crystal & functional & remark & density [g/cc] \\
\hline
glassy ScTiOx (Sc:Ti = 92:8) & ML-r2SCAN+rVV10 & a learned potential made the glass & 3.8 \\
melt-quenched amorphous Ga–Ti–Si (68 at.% Ga, 24 at.% Ti and 8 at.% Si) & ML-DFT (r2SCAN) & a learned potential made the glass & 6.0 \\
glassy Ga–Sb–Se–S (15 at.% Ga, 25 at.% Sb, 51 at.% Se and 9 at.% S) & ML-r2SCAN+rVV10 & a learned potential made the glass & 4.9 \\
glassy InTiOx (In:Ti = 84:16) & ML-r2SCAN+rVV10 & a learned potential made the glass & 6.5 \\